# Properties predicted by machine learning for known or invented materials (not calculations)

## Ca3In2O6 (Pbam)
ML-r2SCAN shifted to the HSE06 gap results
absorption coefficient at 589 nm from direct transitions: 0 per μm

## GdMnNiO6Ti (Pc)
ML-r2SCAN+U shifted to the HSE06 gap results
absorption coefficient at 589 nm from direct transitions: 0 per μm

## Li7CuIrF14 (R-3m)
ML-r2SCAN shifted to the HSE06 gap results
absorption coefficient at 589 nm from direct transitions: 0 per μm

## AlCa6P11Ra3Si4 (P2_1/m)
ML-r2SCAN shifted to the HSE06 gap results
absorption coefficient at 589 nm from direct transitions: 4 per μm

## MgO7Pb2Si2 (P-42_1m)
ML-r2SCAN shifted to the HSE06 gap results
absorption coefficient at 589 nm from direct transitions: 0 per μm

## BiF4Rb (P2_1/m)
ML-r2SCAN shifted to the HSE06 gap + spin-orbit coupling results
absorption coefficient at 589 nm from direct transitions: 0 per μm

## AgRbSSe2Zr (Cmcm)
ML-r2SCAN shifted to the HSE06 gap results
absorption coefficient at 589 nm from direct transitions: 6 per μm

## Cs2Sr2Te3 (R-3m)
ML-r2SCAN shifted to the HSE06 gap results
absorption coefficient at 589 nm from direct transitions: 0 per μm

## AgHg3Lu3O8Tm (I4_1md)
ML-r2SCAN shifted to the HSE06 gap results
absorption coefficient at 589 nm from direct transitions: 4 per μm

## CsNaLi2Mg6S8 (P3m1)
ML-r2SCAN+rVV10 shifted to the HSE06 gap results
absorption coefficient at 589 nm from direct transitions: 0 per μm

## sulfohalite (ClFNa6O8S2)
ML-r2SCAN shifted to the HSE06 gap results
absorption coefficient at 589 nm from direct transitions: 0 per μm

## matlockite-type BrCaH
ML-r2SCAN shifted to the HSE06 gap + spin-orbit coupling results
absorption coefficient at 589 nm from direct transitions: 0 per μm

## MgV4O10·4H2O (P-1)
ML-r2SCAN+U shifted to the HSE06 gap results
absorption coefficient at 589 nm from direct transitions: 0 per μm

## B2Ca3O6 (P-1)
ML-r2SCAN shifted to the HSE06 gap results
absorption coefficient at 589 nm from direct transitions: 0 per μm

## Br4Cl2Tl2V (C2/m)
ML-r2SCAN+U+rVV10 shifted to the HSE06 gap results
absorption coefficient at 589 nm from direct transitions: 6 per μm

## C12H8N2O4Zn (Fdd2)
ML-r2SCAN+rVV10 shifted to the HSE06 gap results
absorption coefficient at 589 nm from direct transitions: 0 per μm

## SrTi4(NbO4)6 (R-3)
ML-r2SCAN shifted to the HSE06 gap results
absorption coefficient at 589 nm from direct transitions: 0 per μm

## C12H10N10Cu (P-1)
ML-r2SCAN+rVV10 shifted to the HSE06 gap results
absorption coefficient at 589 nm from direct transitions: 0 per μm

## Cr2(CN2)3 (C2/m)
ML-r2SCAN shifted to the HSE06 gap results
absorption coefficient at 589 nm from direct transitions: 0 per μm

## Al2Mo3O12 (C2/c)
ML-r2SCAN shifted to the HSE06 gap results
absorption coefficient at 589 nm from direct transitions: 0 per μm

## Ca4PSbTe (Cmcm)
ML-r2SCAN+rVV10 shifted to the HSE06 gap results
absorption coefficient at 589 nm from direct transitions: 4 per μm

## Na7O6P (P2_1)
ML-r2SCAN shifted to the HSE06 gap results
absorption coefficient at 589 nm from direct transitions: 0 per μm

## Cs2KCrCl6 (Fm-3m)
ML-r2SCAN+U+rVV10 shifted to the HSE06 gap results
absorption coefficient at 589 nm from direct transitions: 0 per μm

## As2Cd3Ge2O4S6 (P-3m1)
ML-r2SCAN+rVV10 shifted to the HSE06 gap results
absorption coefficient at 589 nm from direct transitions: 0 per μm